Learned estimates of DFT results for real and hypothetical materials

[ML-r2SCAN meta-GGA] LaAlF6 in R-3: electron effective mass = 39 m_e
[ML-r2SCAN meta-GGA] V3Pt/ZnO (10-10): specific interfacial energy = 0.99 J/m^2
[ML-r2SCAN meta-GGA] BiRh2Sb2 in I4/mmm, (105) surface: WF = 4.39 eV
[ML-r2SCAN+rVV10] tetragonal MgZnGe2Ag4 in I-4, No. 82, V_Zn^{0} center, Zn-rich: defect formation enthalpy ΔH_f = 0.60 eV
[ML-r2SCAN meta-GGA] RbIn5S8 in C2/m: estimated electronic band gap = 1.88 eV
[ML-r2SCANh] monoclinic TiMg3SrN4 in Cm, No. 8 (remark: without LO-TO splitting): ω_max(Γ) = 788 cm-1
[ML-r2SCAN meta-GGA] PbAlO(FeO3) in Pnma: rigidity modulus = 52 GPa
[ML-r2SCAN meta-GGA] monoclinic ReSmCs2N4 in Pc, No. 7: compression modulus = 42.9 GPa
[ML-r2SCAN meta-GGA] monoclinic Pb3Li14Tl2O14 in C2/c, No. 15: electron effective mass = 0.97 m_e
[ML-r2SCAN+rVV10 with HSE06 band edges] tetragonal MnO in P4/nmm, No. 129, Cu_i center (remark: further charges may be stable): ε(+/0) − E_v = 2.27 eV
[ML-r2SCAN+rVV10 with HSE06 band edges] Rh (111)/GaPO4 (01−12): n-SBH = 2.70 eV
[ML-r2SCAN+rVV10] amorphous Ge20Se74Te6 (remark: a learned potential made the glass): tensile modulus = 13.3 GPa
[ML-r2SCAN meta-GGA] rhombohedral InSr8O17 in R-3m, No. 166: formation energy = -2.00 eV atom⁻¹
[ML-r2SCAN meta-GGA] amorphous SiO2/HfO2 stack with an oxide layer whose cations are 50% samarium and 50% yttrium (remark: a learned potential made the glass; this method failed a lab check; the HfO2 is largely crystalline): shift in threshold voltage = -0.453 V
[ML-r2SCAN meta-GGA] orthorhombic CuSbOSe in Aem2, No. 39: compression modulus = 50.4 GPa
[ML-r2SCAN meta-GGA] GaOsO3 in R-3c, neutral O vacancy, O-rich: defect formation enthalpy ΔH_f = 3.92 eV